These calculated values have been blurred a little, so none is exact

{"formula": "CaF2", "sg": "Fm-3m", "case": "complex of a F interstitial and a F interstitial", "xc": "approximate DFT-HSE06", "(1-/0) acceptor level above the valence band [eV]": 1.79}
{"formula": "zincblende GaAs", "sg": "F-43m", "case": "complex of As on the Ga site and a B-for-Ga substitution", "xc": "approximate DFT-HSE06", "(1+/2+) double donor level above the valence band [eV]": 0.91}